Surrogate-model predictions

crystal  space group  case  theory  result
monoclinic HfO2  P21/c  sulfur substituting for oxygen next to interstitial cobalt  ML-predicted HSE06  fixed-charge binding energy for S_O(+4) + Co_i(+3) → S_O–Co_i(+7) -1.93 eV
zinc-blende GaSb  -  single P atom replacing Sb adjacent to the Si_Sb substitutional defect  ML-predicted HSE06  pair binding energy for a Fermi level at the valence band's top -0.05 eV
zinc-blende GaP  -  Sn_Ga substitution next to the phosphorus vacancy  ML-predicted HSE06  charge-neutral pair binding energy 2.38 eV
diamond cubic Si  Fd-3m  interstitial Fe next to interstitial Si  ML-predicted HSE06  Fermi-level-dependent binding energy at the conduction band's bottom 1.55 eV